Estimated by a model fitted to DFT

hafnium(IV) oxide (#29), nearest-neighbor C_O–K_Hf pair / ML-predicted hybrid DFT (HSE06) / pairing energy (positive means attraction) for (C_O-K_Hf)′ formed from C_O•• + K_Hf′′′ 2.44 eV
rutile germanium(IV) oxide, interstitial Pt (Pt_i) diffusion, neutral / ML-estimated DFT (r2SCAN) / migration barrier 0.8 eV
theta-aluminum(III) oxide, nearest-neighbor F_O–In_Al pair / ML-hybrid DFT (HSE06) / pairing energy (positive means attraction) for EF at the VBM 0.11 eV
indium gallium zinc oxide (#10), nearest-neighbor Ga_Zn–S_O pair, an ordered alloy / ML-estimated hybrid DFT (HSE06) / pairing energy (positive means attraction) for (Ga_Zn-S_O)••••• formed from Ga_Zn• + S_O•••• -1.98 eV